Compound	Functional	Remark	Unrelaxed work of separation [J/m²]
amorphous Al$_{2}$O$_{3}$/crystalline Mo$_{3}$Mg interface	ML-r²SCAN	a learned potential made the glass	2.4
Mg3Nb on amorphous HfO2 with 2 O/nm² between them	ML-r²SCAN	a learned potential made the glass	2.6
amorphous SiO$_{2}$/V$_{3}$Os interface	ML-r²SCAN	a learned potential made the glass	2.2
amorphous Al$_{2}$O$_{3}$/Ru$_{3}$Cr interface	ML-r²SCAN	a learned potential made the glass	1.8
amorphous Al$_{2}$O$_{3}$/PtW interface	ML-r²SCAN	a learned potential made the glass	1.8
crystalline CdNb on amorphous ZrO2	ML-r²SCAN	a learned potential made the glass	2.2
amorphous ZrO$_{2}$/crystalline PdW interface	ML-r²SCAN	a learned potential made the glass	2.6
Ir3Cr on amorphous Al2O3	ML-r²SCAN	a learned potential made the glass	1.8